Typical value at room temperature, ML-estimated thermal conductivity of KTe3Ag5: 0.219 W/(m K)

Typical value at room temperature, ML-estimated thermal conductivity of Sc2Ge2O7: 6.6 W/(m K)

Typical value at room temperature, ML-estimated thermal conductivity of Si0.3B3.7S: 27.1 W/(m K)

Typical value at room temperature, ML-estimated thermal conductivity of CrSiSe3: 2.55 W/(m K)